# Values estimated by a neural network for known or invented materials (not calculations)

[ML-r2SCAN+rVV10] Ti₂CCl₂/1L InSe contact: Wad (unrelaxed) = 0.22 J/m2
[ML-r2SCAN+rVV10] monolayer ZrSe2 on CuZn(110): Wad (unrelaxed) = 0.69 J/m2
[ML-r2SCAN+rVV10] ZrC (100)/1L SnS₂ contact: Wad (unrelaxed) = 0.92 J/m2
[ML-r2SCAN+rVV10] monolayer α-In2Se3 (tetrahedral In down) on Ru(0001): Wad (unrelaxed) = 2.20 J/m2
[ML-r2SCAN+rVV10] monolayer SnS2 on HfTe2: Wad (unrelaxed) = 0.21 J/m2
[ML-r2SCAN+rVV10] TiC (100)/1L SnSe₂ contact: Wad (unrelaxed) = 0.62 J/m2
[ML-r2SCAN+rVV10] TaC (100)/1L BiOBr contact: Wad (unrelaxed) = 0.47 J/m2
[ML-r2SCAN+rVV10] Co (0001)/1L PbI₂ contact: Wad (unrelaxed) = 0.59 J/m2
[ML-r2SCAN+rVV10] Co (101̄0)/1L HfS₂ contact: Wad (unrelaxed) = 1.44 J/m2
[ML-r2SCAN+rVV10] monolayer WSSe (S side down) on Ti2CCl2: Wad (unrelaxed) = 0.29 J/m2
[ML-r2SCAN+rVV10] NbC (100)/1L MoSe₂ contact: Wad (unrelaxed) = 0.67 J/m2
[ML-r2SCAN+rVV10] Mg (0001)/1L PtS₂ contact: Wad (unrelaxed) = 2.00 J/m2
[ML-r2SCAN+rVV10] Sn (100)/1L h-BN contact: Wad (unrelaxed) = 0.30 J/m2
[ML-r2SCAN+rVV10] Al (111)/1L BiOCl contact: Wad (unrelaxed) = 0.26 J/m2
[ML-r2SCAN+rVV10] Fe (110)/1L α-In₂Se₃ (octahedral In down) contact: Wad (unrelaxed) = 3.93 J/m2
[ML-r2SCAN+rVV10] Zn (0001)/1L MoTe₂ contact: Wad (unrelaxed) = 0.47 J/m2